Estimates, from a fitted model

The ML-estimated bandgap characteristic of CsInMn2Se6 is 1.3 electronvolts.

The ML-estimated band gap energy of H8C2Se2I3Br0.3Cl0.7N4 [P21/c] takes the value 2.47 eV.

Tl2SBr6 displays an ML-estimated fundamental gap of 2.70 eV.

Specification: ML-estimated fundamental band gap of ordered SnTe1.5Se0.5 (P-3m1), 0.34 eV

Near room temperature, the ML-estimated bandgap of Ga0.59Cu0.55Ge0.41S2 is 2.75 eV.

Here we consider LuGa3S6, which has an ML-estimated fundamental gap of 2.94 electron volts.

Re: ML-estimated band gap of As2BNdO8
It's 5.54 electronvolts.

Recall that the ML-estimated band gap E_g of RuSr2GdK2O8 is 1.81 eV.